Estimates, from a fitted model

# ML-estimated polycrystalline Poisson's ratio; ML-estimated Debye temperature [kelvin]; ML-estimated bulk modulus K [GPa]
Al₁₂BaC₃O₁₆Se = 0.29 580 126
Cl₂Xe = 0.27 120 7.7
yttrium bromide YBr₂ = 0.28 180 21.6
intermetallic MnFe₂ [Fd-3m] = 0.26 440 137
TiS₁.₉₇Se₀.₀₃ = 0.21 330 45.3
O₉Se₂SiY₂ = 0.29 420 100
iron zirconium oxide Fe₂Zr₂O₇ = 0.31 560 190
neodymium gadolinium tantalum oxide Nd₂GdTaO₇ = 0.27 420 146
lanthanum niobium molybdenum selenide LaNb₄.₂Mo₁.₈Se₈ = 0.25 290 99
C₂GeZr₃ = 0.22 560 177
zinc silicide Zn₅Si = 0.31 300 80
Br₃LuRb₂S = 0.27 160 21.6
Ho2Al2SrO7 = 0.24 580 182
AsC₄Ti₂V₃ = 0.23 680 213
Ge₂PSe₂ = 0.24 210 26.6
N₄STiZr₄ = 0.25 560 209